{"formula": "Ru3Fe5O12", "sg": "P1", "xc": "ML-r2SCAN+U shifted to the HSE06 gap", "birefringence at long wavelengths": 0.220}
{"formula": "hexagonal GeS2", "sg": "P6222", "xc": "ML-r2SCAN+rVV10 shifted to the HSE06 gap", "birefringence at long wavelengths": 0.063}
{"formula": "monoclinic Rb2NaPaS4", "sg": "P2/m", "xc": "ML-r2SCAN+rVV10 shifted to the HSE06 gap", "birefringence at long wavelengths": 0.198}
{"formula": "monoclinic Tl3Ta6SeBr17", "sg": "C2/c", "xc": "ML-r2SCAN+rVV10 shifted to the HSE06 gap", "birefringence at long wavelengths": 0.089}
{"formula": "CaBa(OH)2I2", "sg": "Cm", "xc": "ML-r2SCAN shifted to the HSE06 gap", "birefringence at long wavelengths": 0.030}
{"formula": "rhombohedral LiPuF6", "sg": "R-3m", "xc": "ML-r2SCAN shifted to the HSE06 gap", "birefringence at long wavelengths": 0.0213}
{"formula": "Cs3Bi3SbF15", "sg": "P-1", "xc": "ML-r2SCAN shifted to the HSE06 gap", "birefringence at long wavelengths": 0.0215}
{"formula": "RbGd6Tl4Te8Br7", "sg": "Pnma", "xc": "ML-r2SCAN+rVV10 shifted to the HSE06 gap", "birefringence at long wavelengths": 0.117}
{"formula": "Ni(NH3)4(NO2)2", "sg": "C2/m", "xc": "ML-r2SCAN+U+rVV10 shifted to the HSE06 gap", "birefringence at long wavelengths": 0.225}
{"formula": "Ca6LuCl11", "sg": "C2/m", "xc": "ML-r2SCAN+rVV10 shifted to the HSE06 gap", "birefringence at long wavelengths": 0.139}
{"formula": "monoclinic CeBr4", "sg": "C2/m", "xc": "ML-r2SCAN+rVV10 shifted to the HSE06 gap", "birefringence at long wavelengths": 0.195}
{"formula": "Ac2CdVO6", "sg": "R-3", "xc": "ML-r2SCAN+U shifted to the HSE06 gap", "birefringence at long wavelengths": 0.047}
{"formula": "monoclinic FeGaBr5", "sg": "C2/c", "xc": "ML-r2SCAN+U+rVV10 shifted to the HSE06 gap", "birefringence at long wavelengths": 0.064}
{"formula": "triclinic Cs3Rb3Sr4Br4Cl10", "sg": "P1", "xc": "ML-r2SCAN+U+rVV10 shifted to the HSE06 gap", "birefringence at long wavelengths": 0.0052}
{"formula": "trigonal LaMnIrO6", "sg": "P-3m1", "xc": "ML-r2SCAN+U shifted to the HSE06 gap", "birefringence at long wavelengths": 0.29}
{"formula": "triclinic C9H9Br3", "sg": "P-1", "xc": "ML-r2SCAN+rVV10 shifted to the HSE06 gap", "birefringence at long wavelengths": 0.32}
{"formula": "BaEu2(PO4)2", "sg": "R-3m", "xc": "ML-r2SCAN shifted to the HSE06 gap", "birefringence at long wavelengths": 0.0088}
{"formula": "La7CoBr12", "sg": "P1", "xc": "ML-r2SCAN+rVV10 shifted to the HSE06 gap", "birefringence at long wavelengths": 0.28}
{"formula": "orthorhombic LaYN2", "sg": "Pnma", "xc": "ML-r2SCAN shifted to the HSE06 gap", "birefringence at long wavelengths": 0.108}
{"formula": "monoclinic MnInSi2S5", "sg": "P21", "xc": "ML-r2SCAN+rVV10 shifted to the HSE06 gap", "birefringence at long wavelengths": 0.249}
{"formula": "tetragonal Ra2ZrO4", "sg": "I4/mmm", "xc": "ML-r2SCAN+rVV10 shifted to the HSE06 gap", "birefringence at long wavelengths": 0.030}
{"formula": "Ca4Mg3Zn2Mo3N12", "sg": "Pmn21", "xc": "ML-r2SCAN shifted to the HSE06 gap", "birefringence at long wavelengths": 0.065}
{"formula": "triclinic LiYV2O8", "sg": "P1", "xc": "ML-r2SCAN+U shifted to the HSE06 gap", "birefringence at long wavelengths": 0.159}
{"formula": "trigonal SrPd3(BO3)4", "sg": "P3m1", "xc": "ML-r2SCAN+U shifted to the HSE06 gap", "birefringence at long wavelengths": 0.34}